Output of a DFT surrogate for possibly hypothetical materials (not calculations):

[ML-r2SCAN meta-GGA] SnAg9Ni6Tb2 [F-43m] (remark: 4f levels left out): predicted electronic band gap = 0.00 eV
[ML-r2SCAN meta-GGA] MgSiSbP [Cc], (201) slab, from the bulk band edges: ionization potential = 5.08 eV
[ML-r2SCAN meta-GGA] amorphous Co85Zr7Fe8 (remark: a learned potential made the glass): mass density ρ_m = 8.60 g/cc
[an ML model of a dielectric-dependent hybrid + spin-orbit coupling] β-Al1.25In0.25Ga0.5O3/β-Al0.75Ga1.25O3 interface on β-Al0.5Ga1.5O3(010) (remark: this method failed a lab check): hole barrier from β-Al1.25In0.25Ga0.5O3 into β-Al0.75Ga1.25O3 = -0.16 eV
[ML-r2SCAN+rVV10] BL Sr2N (remark: this method failed a lab check): ideal work of separation = 0.469 J/m^2
[ML-HSE06 + spin-orbit coupling] In0.5625Al0.4375As/Al0.625Ga0.375As0.625Sb0.375 interface on InP(001) (remark: this method failed a lab check): hole barrier from In0.5625Al0.4375As into Al0.625Ga0.375As0.625Sb0.375 = -0.32 eV
[ML-r2SCAN, quasi-harmonic to first order] SrTa2Nb4CrN10 [P-3]: α_V/3 at room temperature (r2SCAN) = 6.6 10⁻⁶/K
[ML-HSE06 hybrid DFT] Hg2GaNbO6 [I4/m], O vacancy (remark: further charges may be stable): E(0/1−) - E_VBM = 2.43 eV
[ML-r2SCAN+rVV10] Al4Co2Mn [I4/mmm]: E_f = -0.34 eV per atom
[ML-r2SCAN+rVV10] Mo3Tl2Br9 [C2/m]: predicted electronic band gap = 2.40 eV
[ML-r2SCAN+rVV10] Nb2Hf2Ba3NaO12 [P4/mmm], (201) slab: specific surface energy = 1.51 J/m^2
[ML-r2SCAN meta-GGA] LaGa2/diamond(110) Schottky junction: interfacial energy γ = 4.02 J/m^2
[an ML model of the study of adsorption in HSE06 (starting from r2SCAN's structures)] BaRuTe4 [P21/c], (001) surface: hybrid-DFT (HSE06) adsorption energy for *H = 0.10 eV
[ML-r2SCAN meta-GGA] Nb2AlC/InP(001) Schottky junction: interfacial energy γ = 0.13 J/m^2
[ML-r2SCAN meta-GGA] LaPt2 on InAlAs2(110): interfacial energy γ = 0.23 J/m^2
[ML-r2SCAN+rVV10] Al3AsP2 [Imm2], temperature: 300: lattice contribution to the thermal conductivity at room temperature (directional average, single isotope per element, r2SCAN + BTE) = 55 W m⁻¹ K⁻¹
[ML-r2SCAN with HSE06 band edges] ScCu on H-terminated diamond(110) (remark: this method failed a lab check): n-SBH = 4.60 eV
[ML-r2SCAN+rVV10 with HSE06 band edges] cubic SiC2N4(110)/cubic RbI(110): hole barrier from SiC2N4 into RbI = -0.63 eV
[ML-r2SCAN meta-GGA] Li6SbAsCl2O6 [P-1], (1-11) surface: ionization potential = 5.84 eV
[ML-r2SCAN+rVV10] Si2TeSe3 [Cm], Se/Si site exchange, charge: 0: E_f (close antisite pair) = 3.85 eV
[ML-r2SCAN+rVV10 with HSE06 band edges] body-centered tetragonal In(101) on top of tetragonal AgTaF6(001), fit 3 (remark: this method failed a lab check): n-SBH = 1.87 eV
[ML-BEEF-vdW, on RPBE's structures] SnAlZr4C2 [P-6m2], (11-24) slab: energy of adsorption E_ad of nitrogen at the BEEF-vdW level = -1.99 eV
[an ML model of a dielectric-dependent hybrid + spin-orbit coupling] KNb0.75Sb0.25O3/Sr0.5Ca0.5Sn0.25Ti0.75O3 on NdScO3(001) (remark: this method failed a lab check): electron barrier from KNb0.75Sb0.25O3 into Sr0.5Ca0.5Sn0.25Ti0.75O3 = 0.76 eV
[ML-r2SCAN+rVV10 with HSE06 band edges] cubic CaSe(100)/tetragonal ThOS(001): hole barrier from CaSe into ThOS = 0.88 eV
[ML-HSE06 hybrid DFT] Ga2Ag2Te3Se [C2], point defect V_Se (remark: further charges may be stable): E(0/1−) - E_VBM = 0.83 eV
[ML-r2SCAN meta-GGA] V7InZn8O16 [C2/m]: bulk modulus B = 167 GPa
[ML-r2SCAN with HSE06 band edges] AuYO2 [P1], point defect Zr_Y, growth conditions giving the lowest defect formation energy (remark: further charges may be stable): E_form (E_F at midgap) = 1.50 eV
[ML-r2SCAN+rVV10 with HSE06 band edges] Os(0001) deposited on antifluorite-type Na2O(111): n-SBH = 2.62 eV
[ML-r2SCAN with HSE06 band edges] Nb2AlC/GaAs(001) Schottky junction (remark: this method failed a lab check): n-SBH = 0.42 eV
[ML-r2SCAN meta-GGA] Sc [P63/mmc], neutral point defect V_Sc, at the Sc-rich extreme: E_form = 2.07 eV
[ML-r2SCAN+rVV10] amorphous S17Sb24Se27Te32 (remark: a learned potential made the glass): energy of formation ΔE_f = -0.05 eV per atom
[ML-r2SCAN meta-GGA] WZrC2 [R-3m]: bulk modulus B = 306 GPa